Estimates for ideal, clean interfaces

estimated r2SCAN+rVV10 predicts that SrBr₂(001)/Bi₂S₃(100) has a work of interfacial separation of 0.43 J/m².
estimated r2SCAN+rVV10 gives Cu(001) on a TiN(110) substrate (remark: this method has passed no lab check, and failed one on pairs that react) a work of separation (WoS) of 2.89 J/m².